KNbO3/YAl0.5Lu0.5O3 heterojunction (substrate: Sr0.5Pb0.5Zr0.5Ti0.5O3(001)) | an ML model of a dielectric-dependent hybrid+SOC (remark: this method failed a lab check) | conduction-band edge of the second layer above that of the first layer: 3.86 eV
orthorhombic Sn2GeS4 (No. 25) | ML-r2SCAN+rVV10 (remark: without LO-TO splitting) | highest Γ-point phonon frequency: 364 cm-1
hexagonal Fe3SiTe2 (No. 194) | ML-r2SCAN+rVV10 | elastic shear modulus: 23.7 GPa
tetragonal ordered Hf0.5Ti0.5P2O7 (No. 113) | ML-r2SCAN | total (electronic + ionic) dielectric constant: 9.8
Ba0.5Pb0.5ZrO3/LaGa0.5Sc0.5O3 on NaNbO3(001) | an ML model of a dielectric-dependent hybrid+SOC (remark: this method failed a lab check) | conduction-band edge of the second layer above that of the first layer: 2.13 eV
triclinic yttrium vanadium gallium oxide Y3VGaO12 (No. 2) | ML-r2SCAN | bulk elastic modulus: 101 GPa
triclinic Rh2Pd13 intermetallic (No. 2), (110) surface plane | ML-r2SCAN | E_vac − EF: 4.85 eV
monoclinic Ga2Si2O7 (No. 14) | ML-r2SCAN | high-frequency dielectric constant: 3.03
TaCu–amorphous Al2O3 interface | ML-r2SCAN (remark: a learned potential made the glass) | work per unit area to separate the interface without relaxation: 1.59 J m-2
tetragonal niobium tin antimonide NbSnSb(101) surface (No. 129) | ML-r2SCAN | E_vac − EF: 4.66 eV
monoclinic potassium uranium zirconium nitride K2UZrN4 (No. 10) | ML-r2SCAN | effective hole mass: 1.02 m_e
triclinic strontium molybdenum hydride SrMoH6 (No. 2) | ML-HSE06 | high-frequency dielectric constant: 5.62